Estimated by a model fitted to DFT

At the ML-estimated r2SCAN+rVV10 level, HfTe3 (001) covered by ZrC (100) shows a work of separation of 0.7 J m-2. According to ML-estimated r2SCAN+rVV10, IrGe (001) covered by LaZn (110) has a work of separation of 2.9 J m-2. According to ML-estimated r2SCAN+rVV10, t-ZrO2 (100) covered by LiTl (100) (remark: this method failed a lab check: work of separation) has a work of separation of 1.7 J m-2. At the ML-estimated r2SCAN+rVV10 level, CuGaO2 (01-12) covered by PtP2 (100) shows a work of separation of 1.1 J m-2. According to ML-estimated r2SCAN+rVV10, TaRu (101) covered by NbSe2 (0001) has a work of separation of 2.3 J m-2. According to ML-estimated r2SCAN+rVV10, V3Ge (100) covered by Nb3S4 (11-20) has a work of separation of 2.3 J m-2. According to ML-estimated r2SCAN+rVV10, K2S (110) covered by Ag2F (01-11) (remark: this method failed a lab check: work of separation) has a work of separation of 0.9 J m-2. At the ML-estimated r2SCAN+rVV10 level, Pt (110) covered by HfB2 (10-11) shows a work of separation of 4.9 J m-2. According to ML-estimated r2SCAN+rVV10, Nb3B4 (001) covered by RuO2 (110) has a work of separation of 5 J m-2. According to ML-estimated r2SCAN+rVV10, MoSi2 (110) covered by Gd2BiO2 (001) has a work of separation of 2.7 J m-2. According to ML-estimated r2SCAN+rVV10, PbS (100) covered by Zr2Si (001) (remark: this method failed a lab check: work of separation) has a work of separation of 2.9 J m-2. At the ML-estimated r2SCAN+rVV10 level, Fm-3m Ag(111) on Fm-3m KI(100) (remark: this method failed a lab check: work of separation) shows a work of separation of 0.4 J m-2. According to ML-estimated r2SCAN+rVV10, PrB6 (111) covered by TiGe2 (001) has a work of separation of 2 J m-2. At the ML-estimated r2SCAN+rVV10 level, MgO (100) covered by Pr2O2Se (0001) shows a work of separation of 0.7 J m-2. At the ML-estimated r2SCAN+rVV10 level, SrAgP (10-10) covered by TaP (001) (remark: this method failed a lab check: work of separation) shows a work of separation of 2.3 J m-2. At the ML-estimated r2SCAN+rVV10 level, SrTe (100) covered by In (110) (remark: this method failed a lab check: work of separation) shows a work of separation of 0.5 J m-2.